# Properties predicted by machine learning for known or invented materials

Task: estimate the ML-DFT-r2SCAN result for the (010) surface of Ba3Al4 (Cmcm).
Answer: work function 2.1 eV

Q: What does ML-r2SCAN+rVV10 give for amorphous (Ta2O5)0.389(ZnO)0.611 (remark: a learned potential made the glass)?
A: The formation energy is -2.6 eV/atom.

Q: What does ML-r2SCAN+U give for WNi3Ba6Se2O18 (#166) (remark: without LO-TO splitting)?
A: The top optical phonon is 787 cm⁻¹.

Task: estimate the ML-DFT-r2SCAN result for Be6Os7U4 (#229).
Answer: plasma frequency 2.6 eV

Q: What does ML-r2SCAN+rVV10 give for bilayer AlSiTe3 (remark: this method failed a lab check)?
A: The work of separation is 0.25 J/m².

Q: What does ML-DFT-r2SCAN give for Ta2Zr4C3P3 (#15)?
A: The plasma frequency is 3.3 eV.

Q: What does ML-r2SCANh give for Li4Si3Pb2Se8S (#8)?
A: The static permittivity is 21.

Q: What does ML-r2SCAN, quasi-harmonic to first order give for Co2Ga3In2Zn3Ca5 (#81)?
A: The mean linear thermal expansion at 300 K by r2SCAN is 17 10⁻⁶/K.

Q: What does ML-DFT-r2SCAN give for CaBa5O6 (#12)?
A: The electronic permittivity is 4.0.

Task: estimate the ML-DFT-r2SCAN result for a (510)-oriented surface of Ir2RhFe2 (#63).
Answer: work function 5.1 eV

Task: estimate the ML-DFT-HSE06 result for amorphous Ge42Si17Sb5Te9S27 (at.%) (remark: a learned potential made the glass).
Answer: estimated gap without tail states 1.7 eV

Q: What does ML-r2SCAN with HSE06's shift give for amorphous Si55Mg36P9 oxynitride with 15% N (remark: a learned potential made the glass; this method failed a lab check)?
A: The estimated Tauc gap is 5.8 eV.

Task: estimate the ML-DFT (LDA) result for Sn2NiAs2 (#166).
Answer: bulk modulus 82 GPa

Task: estimate the ML-r2SCAN+rVV10 result for InSc2AgO4 (#123).
Answer: energy of formation -2.6 eV per atom

Q: What does ML-DFT-r2SCAN give for Mg(AsF6)2 (magnesium hexafluoroarsenate) (#2) (temperature: 300)?
A: The mean lattice thermal conductivity with one isotope of each element at 300 K by the Boltzmann equation in r2SCAN is 1.8 W/(m K).

Q: What does ML-r2SCAN+rVV10 give for Ge2Se5 (#5) (temperature: 300)?
A: The mean lattice thermal conductivity with one isotope of each element at 300 K by the Boltzmann equation in r2SCAN is 1.6 W/(m K).